ML estimates for possibly hypothetical materials

Compound & Symmetry & Method & Bulk modulus K [GPa] \\
\hline
CsErZnO$_3$ & No. 63 & ML-r2SCAN & 65 \\
SrY2Te3 & P-3m1 & ML-r²SCAN+rVV10 & 54 \\